ML-r2SCAN+rVV10 predicts that the tungsten disilicide (101) (I4/mmm)/calcium stannate (0001) (R3̄) interface (remark: this method failed a lab check) has a W_sep of 0.54 J/m2. ML-r2SCAN+rVV10 gives Fm-3m Pt(111) on Pmn21 Cu3PSe4(110) (remark: this method failed a lab check) a W_sep of 1.68 J/m2. ML-r2SCAN+rVV10 gives the yttrium monoselenide (100) (Fm3̄m)/aluminum arsenide (110) (F4̄3m) interface (remark: this method failed a lab check) a W_sep of 0.97 J/m2. ML-r2SCAN+rVV10 gives Pm-3m LaPb3(111) on Fm-3m NaCl(100) (remark: this method failed a lab check) a W_sep of 0.37 J/m2. ML-r2SCAN+rVV10 gives the barium hexafluorostannate (101̄0) (R3̄)/gallium arsenide (100) (F4̄3m) interface (remark: this method failed a lab check) a W_sep of 0.40 J/m2. ML-r2SCAN+rVV10 gives the titanium aluminide (101) (P4/mmm)/yttrium orthoaluminate (001) (Pnma) interface (remark: this method failed a lab check) a W_sep of 2.01 J/m2. ML-r2SCAN+rVV10 predicts that the platinum diselenide (0001) (P3̄m1)/ScNiBi(110) (F4̄3m) interface (remark: this method failed a lab check) has a W_sep of 1.03 J/m2. ML-r2SCAN+rVV10 gives the titanium monoboride (101) (Pnma)/zirconia(111̄) (P2₁/c) interface (remark: this method failed a lab check) a W_sep of 2.47 J/m2. ML-r2SCAN+rVV10 gives I-42d ZnGeP2(110) on Fd-3m MgAl2O4(110) (remark: this method failed a lab check) a W_sep of 1.22 J/m2. ML-r2SCAN+rVV10 gives the nickel antimonide (101̄0) (P6₃/mmc)/aluminum(111) (Fm3̄m) interface, coincidence cell 3 (remark: this method failed a lab check) a W_sep of 1.52 J/m2. ML-r2SCAN+rVV10 gives the praseodymium hexaboride (111) (Pm3̄m)/lithium peroxide (0001) (P6₃/mmc) interface (remark: this method failed a lab check) a W_sep of 4.26 J/m2. ML-r2SCAN+rVV10 gives Fm-3m BaO(100) on P-31m SrSb2O6(11-20) (remark: this method failed a lab check) a W_sep of 1.33 J/m2. ML-r2SCAN+rVV10 gives the lanthanum oxyselenide (0001) (P3̄m1)/chrome carbide (001) (Pnma) interface (remark: this method failed a lab check) a W_sep of 2.06 J/m2. ML-r2SCAN+rVV10 gives Imm2 Cu2GeTe3(101) on Fm-3m PbS(110), fit 3 (remark: this method failed a lab check) a W_sep of 0.68 J/m2. ML-r2SCAN+rVV10 gives the cadmium chloride (0001) (R3̄m)/silicon(100) (Fd3̄m) interface (remark: this method failed a lab check) a W_sep of 0.24 J/m2. ML-r2SCAN+rVV10 predicts that the bismuth diselenide (101̄) (C2/m)/Li₂CeP₂(0001) (P3̄m1) interface (remark: this method failed a lab check) has a W_sep of 0.77 J/m2. ML-r2SCAN+rVV10 predicts that the VIr₃(100) (Pm3̄m)/neodymium orthoborate (101) (Pnma) interface (remark: this method failed a lab check) has a W_sep of 1.48 J/m2. ML-r2SCAN+rVV10 gives P4/mmm TaRu(101) on Cmcm DyCl3(010) (remark: this method failed a lab check) a W_sep of 0.49 J/m2. ML-r2SCAN+rVV10 predicts that the KNdS₂(101̄4) (R3̄m)/bismuth oxytelluride (103) (I4/mmm) interface (remark: this method failed a lab check) has a W_sep of 0.76 J/m2. ML-r2SCAN+rVV10 predicts that Fm-3m Au(111) on Immm Na2PtO2(001), fit 2 (remark: this method failed a lab check) has a W_sep of 0.81 J/m2. ML-r2SCAN+rVV10 gives the ruthenium diarsenide (010) (Pnnm)/potassium tetrachloropalladate(II) (100) (P4/mmm) interface (remark: this method failed a lab check) a W_sep of 0.17 J/m2. ML-r2SCAN+rVV10 predicts that R-3m Ba3Nb2O8(0001) on Pnma SrIn2O4(001) (remark: this method failed a lab check) has a W_sep of 0.87 J/m2. ML-r2SCAN+rVV10 gives the ScPt₃(111) (Pm3̄m)/Sr₂Sn(001) (Pnma) interface (remark: this method failed a lab check) a W_sep of 2.08 J/m2. ML-r2SCAN+rVV10 gives Fm-3m Ar(110) on Pnnm Ti2Se(100) (remark: this method failed a lab check) a W_sep of 0.22 J/m2.